Neural-network predictions for known or invented materials:

## (ZrO<sub>2</sub>)<sub>0.658</sub>(La<sub>2</sub>O<sub>3</sub>)<sub>0.302</sub>(K<sub>2</sub>O)<sub>0.04</sub> glass
ML-r²SCAN+rVV10 results
remark: a learned potential made the glass
formation energy E<sub>f</sub>: -3.68 eV per atom